Please note that all values here are machine-learned estimates of the indicated method's results, not actual calculations or measurements. Some random noise has been added.

Note that the ML-estimated r²SCAN dopant segregation energy (positive if the dopant prefers the semiconductor interior to every interface site) for substitutional Te at the interface of Ge(110) with an overlayer of CaGe (CrB type) (remark: an idealized interface) is about -1.77 eV.
In this work, the interfacial work of separation for Cu(111) on β-YF3-type YF3(010) with 7.2e14 atoms/cm² of C trapped beneath the film (remark: this method failed a lab check: a work of adhesion's change between two substrates) at the ML-estimated r2SCAN+rVV10 level is about 0.4 J/m2.
Within ML-estimated HSE, the binding energy E_b (positive means attraction) for neutral pair from neutral constituents for the Ti_i–V_Ge center in α-germanium comes to 2.6 eV.
For a system consisting of a vacant site bordered by four Zn in substitutional positions in diamond cubic Si (#227) after capturing a single Mo interstitial (remark: all defects neutral), the ML-estimated HSE stepwise interstitial binding energy is 2.33 eV.
Estimated work of separation for the Ag(111)-on-α-MoB-type MoB(110) interface carrying Cl at 0.20 monolayer coverage (remark: this method has passed no lab check, and failed one on pairs that react) (ML-estimated r2SCAN+rVV10): about 1.27 J/m2.
We consider an interface between Pt7Cu and Si(110) containing the N-on-Si substitution (remark: an idealized interface), for which the ML-estimated r²SCAN segregation energy (dopant energy at the best interface site minus that inside the semiconductor) is about -3.4 eV.
As for Ir(111)/GeO2(0001) (quartz type) with 1.3e15 F atoms per square centimetre between film and substrate (remark: not checked against measurements), the relaxed separation energy per unit area with ML-estimated r²SCAN comes out at 0.1 J/m2.
We report the ML-estimated r²SCAN best-site segregation energy for a single C interstitial at the LaGe/Si(110) interface (remark: an idealized interface) as -2.5 eV.
The segregation energy (negative when the best interface site is more stable than a site inside the semiconductor) that ML-estimated r²SCAN assigns to P occupying one Si site at the interface that SiGe(110) forms with Sn (remark: an idealized interface) is -1.1 eV.
Within the ML-estimated HSE approximation, the E_bind (positive means attraction) for neutral pair from neutral constituents for a hydrogen–zirconium defect pair (H_i–Zr_i) in zinc-blende SiGe (F-43m, compositionally ordered alloy) takes the value 1.5 eV.
The value we adopt for the ML-estimated r2SCAN+rVV10 relaxed interfacial work of separation of the K(110)/Si-terminated X1 oxyorthosilicate-type La2SiO5(010) junction incorporating Cl impurities at 8.1e14 cm⁻² (remark: this method failed a lab check: a work of adhesion's change between two substrates) is about 0.59 J/m2.
Using ML-estimated r²SCAN, we find that the energy of segregation (dopant at the optimal interface site minus dopant in the semiconductor) for Bi on a host lattice site at the interface that Si(110) forms with PdCu3 (remark: an idealized interface) is -1.7 eV.
For the E_bind (positive = bound) for neutral pair from neutral constituents for interstitial Fe next to interstitial S in zinc-blende SiGe (F-43m, an ordered alloy), the ML-estimated HSE value is about 1.5 eV.
We consider substitutional N at the buried interface of ErSb (rock salt)-covered SiGe(110) (remark: an idealized interface), for which the ML-estimated r²SCAN interface segregation energy (referenced to the dopant inside the semiconductor, negative if the best interface site attracts it) is -2.9 eV.
